These notes report only estimates from a machine-learned model of what the named methods would give, not calculations or measurements. Some random noise has been added.

Based on ML-predicted HSE06, the pair binding strength (energy by which the neutral pair lies below its separate neutral constituents) for a single Ru atom replacing Ge and Cr on the Si sublattice on neighbouring sites in SiGe (F-43m) is estimated at 1.2 eV.
ML-predicted HSE06 puts the defect-pair binding energy for the 1NN complex of the As-on-Si substitution with Be occupying one Si site in SiGe, ordered as zinc blende (the real alloy is random) (remark: all defects neutral) at 1.4 eV.
With the ML-predicted HSE06 functional, the pair binding energy for an extra vanadium atom between lattice sites next to the Ag-on-Si substitution in SiGe (remark: all defects neutral) works out to 1.94 eV.
Within ML-predicted HSE06, the association energy (energy released on pairing, with all species neutral) for Cr at a site normally held by Si and a single vacancy on neighbouring sites in Si comes to 2.4 eV.
Checked the ML-predicted HSE06 neutral-pair binding energy (positive when the pair is more stable than its separate neutral parts) for the Nb_Si substitutional defect adjacent to the F_Si substitutional defect in SiGe and got 1.92 eV.
The table lists the ML-predicted HSE06 total binding energy (energy released on assembling the neutral cluster from isolated neutral defects) for the dopant-decorated vacancy CBe3V in silicon as 4.8 eV.
Estimated association energy (energy released on pairing, with all species neutral) for the first-neighbour pair formed by substitutional Sr on the Ge site and Cr at a site normally held by Ge in germanium (ML-predicted HSE06): 1.6 eV.
The ML-predicted HSE06 prediction for the binding energy (drop in energy from two distant neutral defects to one neutral pair) of a defect pair in SiGe, ordered as zinc blende (the real alloy is random) with Li on the Si sublattice next to the Bi_Si substitutional defect is about 1.4 eV.
Estimated defect-defect binding energy for one vanadium atom in an interstitial position paired with one C atom in an interstitial position at nearest-neighbour distance in Si (remark: all defects neutral) (ML-predicted HSE06): 2.00 eV.
The ML-predicted HSE06 result for the binding energy (neutral pair relative to its separate neutral parts, positive if bound) of the nearest-neighbour pair of substitutional P on the Si site and substitutional S on the Ge site in SiGe (F-43m) is about 1.52 eV.
The interstitial trapping energy (energy before capture minus energy after, neutral charge states throughout) obtained with ML-predicted HSE06 for the vacancy-centred SV cluster in germanium after capturing a single Ni interstitial is 3.09 eV.
The total complex binding energy (summed formation energies of the neutral constituents minus that of the neutral cluster) that ML-predicted HSE06 assigns to the vacancy-dopant cluster Sn2AlV in germanium is 1.8 eV.
This section concerns a single Cl interstitial bound to the vacancy-dopant cluster In3V in silicon (remark: all defects neutral), whose stepwise interstitial binding energy in ML-predicted HSE06 is 3.9 eV.
The short answer is that the ML-predicted HSE06 pair binding energy (neutral charge states, negative if unbound) for the nearest-neighbour pair of Pt at a site normally held by Si and Zn at a site normally held by Si in SiGe (F-43m) is 0.26 eV.
In this work, the pair binding energy (neutral charge states, negative if unbound) for Ge (Fd-3m) containing substitutional F and an extra Ag atom between lattice sites as nearest neighbours at the ML-predicted HSE06 level is 2.20 eV.
The complex binding energy (sum of the two neutral formation energies minus that of the neutral pair) obtained with ML-predicted HSE06 for the 1NN complex of Zr substituting for Ge with the Y-on-Si substitution in SiGe, ordered as zinc blende (the real alloy is random) is about 2.7 eV.
Property: pair binding energy; system: a defect pair in Ge (Fd-3m) with the Br-on-Ge substitution next to a monovacancy (remark: all defects neutral); ML-predicted HSE06 value: 2.5 eV.
The ML-predicted HSE06 result for the neutral binding energy (referenced to the two isolated neutral defects, positive if pairing is favoured) of a substitutional Ag atom directly beside B at a site normally held by Si in Si is about 0.4 eV.
